Within ML-DD-RSH-CAM, a nitrogen vacancy in Be3Zn3N4 (Pm) (remark: further charges may be stable) is found to have a (+/0) charge transition level above the VBM of 2.66 eV.
Dysprosium-site zirconium in KDySe4 (P4/nbm) was studied in ML-hybrid DFT (HSE06) (remark: further charges may be stable; 4f levels left out), where its (+/0) charge transition level above the VBM equals 1.00 eV.
Within ML-DD-RSH-CAM, a sulfur vacancy in V2Pd3S8 (Pbam) (remark: further charges may be stable) is found to have a (+/0) charge transition level above the VBM of 0.50 eV.
Magnesium-site germanium in ordered Mg0.75Zn0.25O (P4/mmm) was studied in ML-r²SCAN with HSE06 band edges (remark: further charges may be stable), where its (+/0) charge transition level above the VBM equals 3.40 eV.
Lithium-site magnesium in Li2AlSiN3 (P2_1/c) was studied in ML-r²SCAN with HSE06 band edges (remark: further charges may be stable), where its (+/0) charge transition level above the VBM equals 4.71 eV.
An oxygen vacancy in CaMgP3O2N5 (P2_1/c) was studied in ML-r²SCAN with HSE06 band edges (remark: further charges may be stable), where its (+/0) charge transition level above the VBM equals 1.36 eV.
Tm on Sm's site in CsSm(CO3)2 (C2/c) was studied in ML-hybrid DFT (HSE06) (remark: further charges may be stable; 4f levels left out), where its (+/0) charge transition level above the VBM equals 0.87 eV.
Within ML-hybrid DFT (HSE06), W on Nb's site in NbO2 (P-4) (remark: further charges may be stable) is found to have a (+/0) charge transition level above the VBM of 0.91 eV.
Within ML-r²SCAN+rVV10 with HSE06 band edges, Mg on Sb's site in Mg2CdSb2 (Ibca) (remark: further charges may be stable) is found to have a (+/0) charge transition level above the VBM of 0.58 eV.
Within ML-hybrid DFT (HSE06), the nitrogen self-interstitial in NbN (I4_1md) (remark: further charges may be stable) is found to have a (+/0) charge transition level above the VBM of 0.22 eV.
A phosphorus-on-gallium antisite in ordered Ga0.75In0.25P (P-43m) was studied in ML-r²SCAN with HSE06 band edges (remark: further charges may be stable), where its (+/0) charge transition level above the VBM equals 1.19 eV.
Within ML-DD-RSH-CAM, cadmium-site zirconium in ordered Cd0.75Zn0.25Se (P-43m) (remark: further charges may be stable) is found to have a (+/0) charge transition level above the VBM of 2.21 eV.
Barium-site lanthanum in Ba4CuN3 (C2/m) was studied in ML-r²SCAN with HSE06 band edges (remark: further charges may be stable), where its (+/0) charge transition level above the VBM equals 0.85 eV.
Within ML-hybrid DFT (HSE06), a francium-on-fluorine antisite in Fr2PdF5 (P4/mmm) (remark: further charges may be stable) is found to have a (+/0) charge transition level above the VBM of 1.39 eV.
The fluorine self-interstitial in Ra(BF4)2 (C2/m) was studied in ML-hybrid DFT (HSE06) (remark: further charges may be stable), where its (+/0) charge transition level above the VBM equals 1.11 eV.
A silicon vacancy in Si2ON2 (Cmc2_1) was studied in ML-hybrid DFT (HSE06) (remark: further charges may be stable), where its (+/0) charge transition level above the VBM equals 1.34 eV.
A sulfur-on-germanium antisite in PdGeS3 (C2/m) was studied in ML-r²SCAN+rVV10 with HSE06 band edges (remark: further charges may be stable), where its (+/0) charge transition level above the VBM equals 0.93 eV.
Within ML-hybrid DFT (HSE06), zirconium-site yttrium in Mn5ZrTi4O15 (Cmm2) (remark: further charges may be stable) is found to have a (+/0) charge transition level above the VBM of 0.23 eV.
Interstitial H in Ag2HgGeTe2S2 (C2) was studied in ML-hybrid DFT (HSE06) (remark: further charges may be stable), where its (+/0) charge transition level above the VBM equals 0.86 eV.
Interstitial N in Ti3O3N2 (Cm) was studied in ML-hybrid DFT (HSE06) (remark: further charges may be stable), where its (+/0) charge transition level above the VBM equals 1.56 eV.
Interstitial hydrogen in In7GeIrO8 (F-43m) was studied in ML-r²SCAN with HSE06 band edges (remark: further charges may be stable), where its (+/0) charge transition level above the VBM equals 1.41 eV.
Sn on In's site in InVO4 (Cmcm) was studied in ML-r²SCAN with HSE06 band edges (remark: further charges may be stable), where its (+/0) charge transition level above the VBM equals 3.85 eV.
Interstitial hydrogen in HgGa4As4Se (R3m) was studied in ML-hybrid DFT (HSE06) (remark: further charges may be stable), where its (+/0) charge transition level above the VBM equals 0.93 eV.
An oxygen vacancy in Sr3Zr2O7 (I4/mmm) was studied in ML-DD-RSH-CAM (remark: further charges may be stable), where its (+/0) charge transition level above the VBM equals 5.36 eV.